InC (F-43m) was studied in ML-DFT-r2SCAN, where its estimated band gap E_g equals 0.00 eV.
Within ML-DFT-r2SCAN, LaCuZnGe2 (I-4m2) is found to have an estimated band gap E_g of 0.00 eV.